Surrogate-model predictions

At the ML-estimated r2SCAN+rVV10 level, Im-3m Li(111) on Fm-3m Ag(111) shows an interfacial work of separation of 1.62 J/m².
According to ML-estimated r2SCAN+rVV10, L12 ThRh3 (100) with a tetragonal WSi2 (101) overlayer has an interfacial work of separation of 5.12 J/m².